These calculated values have been blurred a little, so none is exact

| compound | case | method | binding energy (attraction positive) for Be_Ga(-1) + O_N(+1) → Be_Ga–O_N(0) [eV] |
|---|---|---|---|
| wurtzite GaN | Be_Ga-O_N pair | approximate HSE06 | 1.07 |